Estimated by a model fitted to DFT

theta-aluminium oxide in #12, complex formed by Be at an interstitial site and Nb substituting for Al | estimated HSE06 | binding energy of the complex for Nb_Al (q = -1) + Be_i (q = 0) → (Nb_Al–Be_i) (q = -1) (isolated defects minus complex): 0.99 eV